# A fitted model's guesses for known or invented materials

We ran ML-r2SCAN+rVV10 with HSE06 band edges on t-HfO2(101)/trigonal AgScSe2(10-14) and found that its VBO (film relative to the substrate) is -3.35 eV. When trigonal TiS2(0001)/cubic GaP(100) is calculated with ML-r2SCAN+rVV10 with HSE06 band edges, the VBO (film relative to the substrate) is 0.10 eV. We ran ML-r2SCAN+rVV10 with HSE06 band edges on β-Mg2Si(110)/α-Li2O(111) and found that its VBO (film relative to the substrate) is 2.51 eV. When monoclinic Y2GeO5(10-1)/cubic KCl(100) is calculated with ML-r2SCAN+rVV10 with HSE06 band edges, the VBO (film relative to the substrate) is 0.35 eV. When cubic CaSe(100)/trigonal Ge2As2Te5(0001) is calculated with ML-r2SCAN+rVV10 with HSE06 band edges, the VBO (film relative to the substrate) is -0.43 eV. We ran ML-r2SCAN+rVV10 with HSE06 band edges on Fd-3m C(100) on F-43m BeTe(110) and found that its VBO (film relative to the substrate) is -0.07 eV. When Fd-3m La2Sn2O7(100) on Pnna GeAsSe(001) is calculated with ML-r2SCAN+rVV10 with HSE06 band edges, the VBO (film relative to the substrate) is -0.74 eV. We ran ML-r2SCAN+rVV10 with HSE06 band edges on orthorhombic Ca2Si(011)/cubic InSb(110) and found that its VBO (film relative to the substrate) is 0.18 eV. We ran ML-r2SCAN+rVV10 with HSE06 band edges on orthorhombic GeSe(100)/cubic SrTiO3(110) and found that its VBO (film relative to the substrate) is 2.61 eV. When cubic MgTe2(100)/cubic CaO(100) is calculated with ML-r2SCAN+rVV10 with HSE06 band edges, the VBO (film relative to the substrate) is 0.10 eV. When trigonal Mg3Nb6O11(0001)/trigonal HfS2(0001) is calculated with ML-r2SCAN+rVV10 with HSE06 band edges, the VBO (film relative to the substrate) is 1.10 eV. We ran ML-r2SCAN+rVV10 with HSE06 band edges on NaCl-type NdN(100)/hexagonal WS2(0001) (remark: 4f levels left out) and found that its VBO (film relative to the substrate) is 0.86 eV.